Surrogate-model predictions

{"formula": "monoclinic gallium(III) oxide", "case": "titanium atom occupying a gallium lattice site neighboring lithium in an interstitial position", "xc": "ML-predicted HSE", "remark": "shallow levels aren't counted", "transition level below conduction band (+2/+1) [eV]": 1.07}